Learned estimates of DFT results for known or invented materials.

RaUSi2O8 (Cmcm), Si on O's site by ML-r2SCAN with HSE06 band edges (remark: further charges may be stable) → donor level (+/0) above Ev 3.04 eV
SnZn3O5 (Pmn21), Sn self-interstitial by ML-r2SCAN with HSE06 band edges (remark: further charges may be stable) → donor level (+/0) above Ev 2.51 eV
SnSrO3 (I4/mcm), C substitutional on Sn by ML-r2SCAN with HSE06 band edges (remark: further charges may be stable) → donor level (+/0) above Ev 1.15 eV
ZrCuNaS3 (Cmcm), Gd substitutional on Cu by ML-r2SCAN with HSE06 band edges (remark: further charges may be stable; 4f levels left out) → donor level (+/0) above Ev 1.43 eV
PbO (Pbcm), Pb self-interstitial by ML-r2SCAN+rVV10 with HSE06 band edges (remark: further charges may be stable) → donor level (+/0) above Ev 2.23 eV
CdAg2O4 (I41/a), Fe substitutional on Cd by ML-HSE06 (remark: further charges may be stable) → donor level (+/0) above Ev 1.27 eV
SrVO5SeF (Pbca), Co substitutional on vanadium by ML-r2SCAN with HSE06 band edges (remark: further charges may be stable) → donor level (+/0) above Ev 1.49 eV
SnHfS3 (Pnma), O substitutional on S by ML-r2SCAN+rVV10 with HSE06 band edges (remark: further charges may be stable) → donor level (+/0) above Ev 0.01 eV